Neural-network predictions for possibly hypothetical materials (not calculations):

[ML-r2SCAN+rVV10] tetragonal O2RuTi4 (No. 139), (116) surface plane: workfunction = 3.65 eV
[ML-r²SCAN] tetragonal AlTe2Ti2 (No. 83), (210) surface plane: workfunction = 4.01 eV
[ML-r²SCAN] ErIrB4 (Pbam), (130) surface: workfunction = 4.26 eV
[ML-r²SCAN] monoclinic Au4Y2Zn (No. 12), (111) surface plane: workfunction = 3.66 eV
[ML-r²SCAN] tetragonal CIr2Rh4Sc2 (No. 139), (110) surface plane: workfunction = 4.27 eV
[ML-r²SCAN] orthorhombic Nb5Ta6W (No. 71), (015) surface plane: workfunction = 4.17 eV
[ML-r²SCAN] Ti2Rh5Ge (Pbam), (010) surface: workfunction = 4.44 eV
[ML-r2SCAN+rVV10] tetragonal Ba2LaPt (No. 129), (101) surface plane: workfunction = 2.50 eV